* CdTe/ZnTe on GaSb(110): ML-HSE06 + SOC (remark: this method failed a lab check) electron barrier from the first layer into the second 0.5 eV
* Ru$_2$PtO$_6$ [No. 164], at 300 K: ML-DFT (r2SCAN) isotopically pure lattice thermal conductivity 55 W/(m K)
* amorphous Zr65Nb28Y7 oxide: ML-r2SCAN+rVV10 (remark: a learned potential made the glass) density 5.3 g/cm³
* 1L WSi$_2$N$_4$/Sn(101): ML-r2SCAN+rVV10 with HSE06 band edges (remark: this method failed a lab check) electron barrier 1.1 eV
* FeTi$_3$Hf$_3$Lu$_2$O$_9$ [No. 174]: ML-DFT (r2SCAN) shear modulus 102 GPa
* Y$_3$CeNa$_3$S$_8$ [No. 166]: ML-r2SCAN+rVV10 predicted band gap 1.5 eV
* GaTiMg$_6$Ba$_2$ [No. 8]: ML-DFT (r2SCAN) predicted band gap 0.0 eV
* Bi$_4$BS$_3$ [No. 65], (021)-oriented surface: ML-DFT-PBEsol surface energy 0.2 J/m2
* Bi$_2$GaSr [No. 129]: ML-DFT-PBEsol resistivity at 300 K 41 μΩ cm
* Y12Mg2GaSi2C [P312]: ML-DFT (r2SCAN) shear modulus 32 GPa
* Bi$_5$O$_7$Br [No. 64], O vacancy migration, ion charge: -2, path: the easiest: ML-r2SCAN on a learned potential's paths migration barrier 0.5 eV
* Ga$_3$In$_3$Al$_2$N$_8$ [No. 120]: ML-DFT (r2SCAN) electronic permittivity 5.9
* tungsten, dilute Co impurity: ML-DFT (r2SCAN) heat of solution from its element 1.2 eV
* Ga(010)/ZrO2-ended BaZrO$_3$(001) (cubic perovskite structure) stack: ML-r2SCAN+rVV10 (remark: this method failed a lab check) work of separation 0.9 J/m²
* YPd3 on AlGaN2(0001): ML-DFT (r2SCAN) interface energy 1.2 J/m²
* CsB$_4$CN$_3$ [No. 187], (21-31)-oriented surface: ML-r2SCAN+rVV10 ionization potential 2.6 eV
* RhSi/AlGaSb$_2$(001): ML-r2SCAN with HSE06 band edges (remark: this method failed a lab check) electron barrier 0.5 eV
* palladium, dilute Nb impurity: ML-DFT (r2SCAN) heat of solution from its element -2.6 eV
* amorphous Si$_{0.63}$In$_{0.19}$Na$_{0.18}$O$_{1.635}$: ML-r2SCAN+rVV10 (remark: a learned potential made the glass) formation energy -2.7 eV/atom
* Cs2BiCu3S4 [P213], S migration by the interstitial mechanism, path: the easiest: ML-HSE06 on a learned potential's paths migration barrier 0.6 eV
* ZnCoLa$_4$ [No. 15]: ML-DFT (r2SCAN) formation energy -0.1 eV/atom
* Si$_{23}$O$_{44}$ [No. 221]: ML-DFT (r2SCAN) predicted band gap 4.3 eV
* C$_{19}$H$_{12}$N$_2$O$_2$S [No. 2], H vacancy defect ($\mathrm{v_{H}}$): ML-hybrid DFT (HSE06) (remark: further charges may be stable) transition level above valence band (0/-1) 2.6 eV
* Fm-3m MgO(100) on Pmc21 ScAlN2(010) [wurtzite (10-10)], fit 2: ML-r2SCAN+rVV10 with HSE06 band edges valence offset (film less substrate) -2.1 eV
* MgAg7Zn5 [Imm2]: ML-DFT (r2SCAN) bulk modulus 95 GPa
* MoSnO$_3$ [No. 14]: ML-r2SCAN+rVV10 formation energy -1.8 eV/atom
* PbZr$_{0.25}$Sn$_{0.75}$O$_3$–SrZr$_{0.25}$Hf$_{0.75}$O$_3$ heterointerface, coherently strained to (001)-oriented NdScO$_3$: an ML model of a dielectric-dependent hybrid + SOC (remark: this method failed a lab check) electron barrier from the first layer into the second 1.8 eV
* Re$_2$Zr [No. 194]: ML-DFT (r2SCAN) bulk modulus 276 GPa
* PtIn$_7$V$_7$O$_{32}$S [No. 1]: ML-r2SCANh formation energy -2.1 eV/atom
* Rh(001)/N-ended Ta$_2$N(11−21) (ε-Fe2N structure) stack: ML-r2SCAN+rVV10 (remark: this method failed a lab check) work of separation 3.8 J/m²
* Pt$_7$Cu/AlGaN$_2$(000-1): ML-DFT (r2SCAN) interface energy 0.7 J/m²
* 1L ZrNCl/Cd(10-10): ML-r2SCAN+rVV10 with HSE06 band edges (remark: this method failed a lab check) electron barrier 0.2 eV